{"compound": "BaAg2GeS4", "space_group": "I222", "method": "ML-r²SCAN", "static dielectric constant κ": 11}
{"compound": "tetragonal Mo5Si3 (101) deposited on NaCl-type NdS (100)", "method": "ML-r²SCAN+rVV10", "remark": "this method failed a lab check", "interfacial work of separation [J m⁻²]": 2.0}
{"compound": "AuPtO4", "space_group": "No. 166", "method": "ML-r²SCAN+rVV10", "predicted electronic band gap [eV]": 0.0}
{"compound": "LaZrTiAl", "space_group": "I41/acd", "method": "ML-r²SCAN", "intraband plasma frequency [eV]": 2.7}
{"compound": "HgHfCl6", "space_group": "No. 1", "method": "ML-r²SCAN+rVV10", "hole effective mass [m_0]": 3.1}
{"compound": "Na4MoSe5", "space_group": "No. 79", "system": "interstitial Mo", "method": "ML-HSE", "remark": "further charges may be stable", "donor level (0/+1) above Ev [eV]": 1.0}
{"compound": "BaBr2O6", "space_group": "No. 21", "system": "Ba vacancy diffusion, ion charge: 2, path: the easiest", "method": "ML-HSE06 on a learned potential's paths", "migration energy [eV]": 1.2}
{"compound": "hexagonal KSnAs (10-10) deposited on cubic K2PtCl6 (110)", "method": "ML-r²SCAN+rVV10", "remark": "this method failed a lab check", "interfacial work of separation [J m⁻²]": 0.6}
{"compound": "Mn4CBi3(01-18) slab", "space_group": "No. 166", "method": "an ML model of the study of adsorption in HSE06+D4 (starting from r²SCAN+rVV10's structures)", "HSE06-D4 adsorption energy of CO [eV]": -1.2}
{"compound": "Hf4RhTe3(021) slab", "space_group": "No. 63", "method": "ML-r²SCAN", "vacuum work function [eV]": 3.8}
{"compound": "Nb4SiS8F3", "space_group": "No. 160", "method": "ML-r²SCAN", "modulus of elasticity in shear [GPa]": 21}
{"compound": "InSb/Cd0.3125Mg0.6875S on InAs0.875Sb0.125(001)", "method": "ML-HSE06 + SOC", "remark": "this method failed a lab check", "valence band offset Ev(InSb) − Ev(Cd0.3125Mg0.6875S) [eV]": 2.4}
{"compound": "HgPb2P2", "space_group": "No. 166", "method": "ML-r²SCAN+rVV10", "E_form [eV/atom]": 0.1}
{"compound": "interface between Pb and N-terminated diamond (001)", "method": "ML-r²SCAN", "interfacial energy σ [J m⁻²]": 3.7}
{"compound": "MgPd3Ga2", "space_group": "No. 164", "method": "ML-r²SCAN", "E_form [eV/atom]": -0.7}
{"compound": "RbNa2As(011) slab", "space_group": "No. 59", "method": "ML-r²SCAN+rVV10", "ionisation energy [eV]": 2.3}